A fitted model's guesses for real and hypothetical materials (not simulated directly):

crystalline Ti gate electrode on SiO<sub>2</sub> / ML-DFT (r2SCAN) (remark: a learned potential made the glass) / unrelaxed work of separation: 3.62 J/m²